Learned estimates of DFT results for known or invented materials (not first-principles results).

MgOsF6 (P312, trigonal) | ML-DFT (r2SCAN) | vibrational Helmholtz energy A_vib at 200 K: 44.5 meV/atom
Ba2Y2AlIr2Au3 (I4/mmm, tetragonal) | ML-DFT (r2SCAN) | Fermi-level spin polarization: 4 %